Estimates, from a fitted model

ML-estimated atomic volume [Å³/atom]:
DyRhSeO6, 11.84
NaSbHO3F, 12.18
Lu0.95Er0.05Mn6Ge6, 14.61
NaNiHS2C2N4 (P2_1/c), 15.60
ErIr4Cr2Si6, 14.29
SmGa2Rh2 (I4/mmm), 17.85
LaPSc, 24.4
K7O, 58.1